ML-r²SCAN with hybrid band edges gives the a-Zn$_{0.7}$Ti$_{0.3}$O$_{1.3}$/germanium interface (remark: a learned potential made the glass; this method failed a lab check) a conduction band discontinuity (insulator relative to the semiconductor) of 1.36 eV.
ML-r2SCAN predicts that the La$_3$Fe–a-HfSiO$_4$ interface (remark: a learned potential made the glass; this method failed a lab check) has an effective work function (EWF) of 3.70 eV.
ML-r²SCAN+rVV10 gives CsCuMgS$_2$(001) surface (space group No. 67) an ionization energy of 2.74 eV.
ML-r2SCAN gives Zr$_{0.59}$Pt$_{0.27}$P$_{0.14}$ glass (remark: a learned potential made the glass) a density of 9.40 g cm⁻³.
ML-r²SCAN+rVV10 predicts that I41/a SrWO4(101) on R-3m CuAlO2(11-20) (remark: this method failed a lab check) has a work per unit area to separate the interface into two free surfaces of 0.93 J/m2.
ML-r²SCAN+rVV10 predicts that Li$_3$As (space group No. 225) has a ΔE$_f$ of -0.80 eV/atom.
ML-r²SCAN+U gives NiVO$_4$ (space group No. 14) a ΔE$_f$ of -1.71 eV/atom.
ML-r2SCAN gives Sc5RaNi6 (space group Immm) an estimated electronic band gap of 0.00 eV.
ML-r²SCAN+rVV10 predicts that α-Al(111)/monoclinic Co$_2$Al$_9$(001) (remark: this method failed a lab check) has a work per unit area to separate the interface into two free surfaces of 2.37 J/m2.
ML-r²SCAN+U and HSE06 gives ScCr(BO$_3$)$_2$ (space group No. 148) an electronic part of the relative permittivity (ε$_{el}$) of 3.70.
ML-r²SCAN+rVV10 predicts that double-layer IrS$_2$ (remark: this method failed a lab check) has an energy per unit area required to separate the layers of 0.558 J/m2.
ML-r²SCAN+rVV10 predicts that Cs$_3$Bi$_2$As$_3$S$_{12}$ (space group No. 14) has a m$_h$* of 3.8 m_0.
ML-HSE06+SOC predicts that Si0.28125Ge0.71875/Al0.875Ga0.125As on GaAs(001) (remark: this method failed a lab check) has a VBM of the first layer relative to the second layer of 0.91 eV.
ML-r2SCAN gives La$_4$As$_2$O$_9$ (space group No. 1) an isotopically pure average lattice thermal conductivity at 300 K (r2SCAN, BTE) of 1.64 W m-1 K-1.
ML-HSE06 predicts that PtMn$_4$S$_8$ (space group No. 1) has an estimated electronic band gap of 0.34 eV.
ML-HSE06 predicts that Li$_3$Y$_2$Ho$_2$AgSe$_2$S$_6$ (space group No. 8) (remark: 4f levels left out) has an estimated electronic band gap of 2.54 eV.
ML-r2SCAN gives PbLa$_2$O$_2$(101) surface (space group No. 139) a work function of 2.86 eV.
ML-PBEsol+SOC predicts that La$_6$YAs$_4$P$_4$ (space group No. 6) has an intrinsic resistivity at 300 K of 73 uOhm cm.
ML-r²SCAN+rVV10 gives Ni(001) on Ta2C(01−11) (anti-CdI2 structure) (remark: this method failed a lab check) a reversible work per unit area to separate the interface into two free surfaces of 4.52 J/m2.
ML-r2SCAN gives Fr$_3$(B$_{12}$H$_{12}$)Cl (space group No. 166) (remark: without LO-TO splitting) a highest optical phonon frequency at Γ of 2608 cm^-1.
ML-r2SCAN gives SiNi15SnGe2As2 (space group I4/mmm) a plasma energy of 3.03 eV.
ML-r2SCAN gives Al$_{0.46}$Si$_{0.4}$Y$_{0.14}$O$_{1.7}$ glass (remark: a learned potential made the glass) an estimated band gap including tail states of 4.52 eV.
ML-HSE06, on the structure from r²SCAN+U predicts that Zn$_2$FeTaO$_6$ (space group No. 11) has an electronic part of the relative permittivity (ε$_{el}$) of 4.87.
ML-r²SCAN, quasi-harmonic to first order gives Hf$_5$V$_2$Cr$_3$Ag$_3$S$_{18}$ (space group No. 3) a r2SCAN-calculated average linear thermal expansivity at T = 300 K of 9.7 ppm/K.
ML-r2SCAN gives TlPr$_3$O$_6$(111) surface (space group No. 206) (from the bulk band edges) (remark: 4f levels left out) an ionization energy of 5.64 eV.
ML-r2SCAN gives LaCe$_2$Th$_4$N$_7$ (space group No. 1) a modulus of rigidity of 82 GPa.
ML-r2SCAN predicts that WGe2 on GaP(001) has an interfacial energy γ of 1.28 J/m2.
ML-r²SCAN+U gives the (211) surface of NiNb2O6 (space group Pbcn) an ionization energy of 7.22 eV.
ML-r2SCAN predicts that Sr$_2$Pd$_3$Ge$_2$ (space group No. 12) has an estimated electronic band gap of 0.00 eV.
ML-r²SCAN and r²SCAN+rVV10 gives In$_2$AlSb$_3$ (space group No. 44) an ε$_s$ of 14.7.
ML-r2SCAN gives FeCo$_2$LaC (space group No. 123) a modulus of rigidity of 60 GPa.
ML-r²SCAN with HSE06 band edges gives tantalum trialuminide in contact with AlGaN$_2$(000-1) (remark: this method failed a lab check) a φ$_{Bn}$ of 0.91 eV.